Within ML-r²SCAN, HgSe (mercury(II) selenide) (space group P3221, No. 154) (at a temperature of 300 K) is found to have an isotopically pure lattice thermal conductivity of 0.66 W/m·K.
Within ML-r²SCAN with HSE06's shift, amorphous Sb16Ag15Si62Se7 (remark: a learned potential made the glass; this method failed a lab check) is found to have an estimated optical gap E_opt from Tauc extrapolation of 0.56 eV.
Within ML-r²SCAN+rVV10, quasi-harmonic to first order, Al2CdGeAs4 (space group R3, No. 146) is found to have a r2SCAN-calculated average linear thermal expansivity at room temperature of 5.3 ppm/°C.
Within ML-r²SCAN, In3O3(NO4) (space group R3m) is found to have a B_0 of 107 GPa.
Within ML-r²SCAN, the HfRh3–GaP (001) interface is found to have an interfacial energy σ of 0.02 J/m^2.
Within ML-r²SCAN+rVV10, a neutral Va_{Ge} center in Sr3GeSe3S (space group R3m, No. 160) (at the Ge-rich extreme) is found to have a defect formation enthalpy ΔH_f of 1.24 eV.
Within ML-DD-RSH-CAM, a Va_{P} center in LiGe2P3 (space group Imm2, No. 44) (remark: further charges may be stable) is found to have a (+/0) donor level above the valence band of 0.43 eV.
Within an ML model of the study of a defect (r²SCAN+rVV10, against HSE06's band edges), interstitial Cl in MgCd3S4 (space group P-43m) (remark: further charges may be stable) is found to have an energy of formation of the defect with the Fermi energy at the gap centre, in the growth limit that favours it of 2.24 eV.